1. Si0.71875Ge0.21875Sn0.0625–GaAs heterointerface (substrate: GaAs(001)): ML-HSE06+SOC (remark: this method failed a lab check) valence band step from GaAs to Si0.71875Ge0.21875Sn0.0625 0.12 eV
2. amorphous Ni64Si31P5: ML-r2SCAN (remark: a learned potential made the glass) ρ 7.10 g/cm3
3. BaAg2SiSe2S2 (C2): ML-r2SCAN and r2SCAN+rVV10 static dielectric constant ε0 11.5
4. PbGeAc2O6 (R-3): ML-r2SCAN+rVV10 K0 145 GPa
5. β-Al0.75In0.25GaO3–β-Al1.5Ga0.5O3 heterointerface (substrate: β-Ga2O3(001)): an ML model of a dielectric-dependent hybrid+SOC (remark: this method failed a lab check) conduction band step from β-Al0.75In0.25GaO3 to β-Al1.5Ga0.5O3 0.82 eV
6. WTi5S13 (P21/c): ML-HSE06 (remark: without LO-TO splitting) ω_max(Γ) 449 1/cm
7. Pb3Al18Mn3O8 (Cmm2): ML-r2SCAN+rVV10 K0 83 GPa
8. Sc5Se7 (C2/m): ML-r2SCAN ρ(300 K) 82 micro-ohm cm